Machine-learning estimates, not calculations

Q: What does surrogate HSE06 give for a complex of S at an O site and the O vacancy in α-Al2O3 [R-3c]?
A: The complex binding energy for total charge -2 is 0.98 eV.

Q: What does ML-estimated HSE06 give for the +3 state of Mn on the Si site paired with a Si vacancy in SiC [P63mc] (4H)?
A: The migration barrier is 5.28 eV.

Task: estimate the ML-predicted r2SCAN result for vacancy-mediated Si diffusion in TaC [Fm-3m] (rock-salt, on C's site, paired with a vacancy of C).
Answer: rate-limiting migration barrier 4.07 eV

Task: estimate the estimated HSE06 result for the Cl_O-Re_Ga pair in beta-Ga2O3.
Answer: binding energy for E_F pinned at the host's own trapped hole's level -2.23 eV

Q: What does ML-predicted HSE06 give for one Zn atom in place of a host Al atom adjacent to N at a site normally held by O in rhombohedral LaAlO3?
A: The equilibrium binding energy at mid-gap is -0.19 eV.

Task: estimate the ML-predicted HSE06 result for a single Sb atom replacing Si and the O interstitial on neighbouring sites in alpha-quartz SiO2.
Answer: binding energy of the neutral pair 2.86 eV

Task: estimate the estimated HSE06 result for a Ba_Hf substitution next to a hafnium atom at an interstitial site in monoclinic HfO2.
Answer: charge-neutral pair binding energy 7.76 eV

Q: What does ML-estimated r2SCAN give for migration of interstitial Be in ZrSiO4 [I41/amd] (zircon-type, charge +2)?
A: The migration energy is 0.37 eV.